These calculated values have been blurred a little, so none is exact.

Within approximate r2SCAN, the solute-vacancy binding energy (positive if they attract) for Sn migration by the vacancy mechanism in W (Im-3m, bcc, on W's site, paired with a vacancy of W) comes to about 0.93 eV.
Based on approximate r2SCAN, the segregation energy at the deepest site for Pd solute in hcp Co at 800 K is estimated at about -0.4 eV.
If you need the migration barrier (in all three dimensions) for Cr interstitial migration in ordered zinc blende SiGe (q=+1, unpaired electrons: 5), approximate HSE06 gives about 0.0 eV.
With the approximate HSE06 functional, the binding energy (positive if they attract) (Fermi level at mid-gap) for Ge on Si's site next to Zn on Si's site in diamond cubic Si (Fd-3m) works out to -0.33 eV.
The short answer is that the approximate HSE06 binding energy (positive if they attract) (Ag_Cd(0) + P_Te(+1) + h⁺ → Ag_Cd–P_Te(+2)) for a pair made of an Ag atom occupying a Cd lattice site and a P atom occupying a Te lattice site in zinc blende cadmium(II) telluride (remark: the host may rearrange around P_Te(+1)) is about 0.67 eV.
The binding energy (positive if they attract) (As_Si(+1) + S_C(+1) → As_Si–S_C(+2)) obtained with approximate HSE06 for a pair made of an As atom occupying a Si lattice site and a S atom occupying a C lattice site in 4H-carborundum (#186) is about -0.13 eV.
Next is Si(110) with a TaSi2 overlayer, with segregated Ba (remark: this method failed its lab check), where approximate r2SCAN with HSE06 band edges puts the electron barrier at about 0.95 eV.
The value we adopt for the approximate r2SCAN+rVV10 with HSE06 band edges conduction offset (film less substrate) of Pnma Sr3SiO(100) on Fd-3m ZnAl2S4(110) is about 0.59 eV.
Approximate HSE06 predicts the binding energy (positive if they attract) (Mg_Si(-2) + Si_N(0) → Mg_Si–Si_N(-2)) for Mg on Si's site next to Si on N's site in beta-Si3N4 (P63/m) to be about 0.1 eV.
